Surrogate-model predictions

{"compound": "SnO2", "space_group": "P42/mnm", "system": "interstitial As carrying total charge +1, rutile", "method": "estimated r2SCAN", "migration enthalpy [eV]": 0.61}